Estimates, from a fitted model

Columns: ML-estimated a-axis lattice constant [Å]; ML-estimated Debye temperature [K]
I4/mmm La2AsSe2, 4.388 240
cubic Nd$_4$PdGe (F$\bar{4}$3m), 11.01 184
cubic Ga$_6$Mo (Fm$\bar{3}$m), 10.09 251
cubic PbBa$_{0.18}$Ta$_{0.82}$O$_3$ (Pm$\bar{3}$m), 4.000 331
hexagonal Si(TeW)$_3$ (P6$_3$/m), 10.82 185
tetragonal SrIr$_2$In$_2$ (I4/mmm), 5.391 199
R3c Li4Bi3I13O36, 10.01 232
P63/m V2BSb3O12, 8.80 383
hexagonal ErSiB (P6$_3$/mmc), 3.766 482
cubic Ca$_{3.16}$La$_{0.84}$Bi$_3$ (I$\bar{4}$3d), 9.54 198
cubic Li$_2$CuO$_2$F (Fm$\bar{3}$m), 4.335 508
tetragonal GdAl$_8$Pd$_4$ (I4/mmm), 8.42 393
P-62m MnVGe, 6.202 433
P4/nmm CeAl2Ir2, 4.368 236
cubic Cs$_{0.58}$Rb$_{1.42}$ (Im$\bar{3}$m), 7.12 49.9
trigonal FeSn$_2$(SN)$_6$ (P$\bar{3}$), 8.48 232
rhombohedral NaCa$_3$TaO$_6$ (R$\bar{3}$c), 8.97 457
hexagonal Nb$_3$GeSe$_6$ (P6$_3$/mcm), 6.58 264
Pm-3m CInSm3, 4.989 288
trigonal CdHg$_2$Te$_3$ (P$\bar{3}$m1), 5.122 140
tetragonal HfGe$_{0.828}$Sn$_{0.092}$Se (P4/nmm), 3.748 337
I-4 ZnCdO4(SN)4, 9.93 240
F-43c Tm7Mg3IO13, 9.23 400
cubic CsInSi (F$\bar{4}$3m), 6.62 187